{"formula": "AcBa4Co3O12", "sg": "Cm", "xc": "ML-r2SCAN+U", "mh* (DOS) [m_e]": 4.8}
{"formula": "Rh8Pt", "sg": "I4/mmm", "xc": "ML-r²SCAN", "bulk resistivity × electron mean free path [×10⁻¹⁶ Ω m²]": 5.22}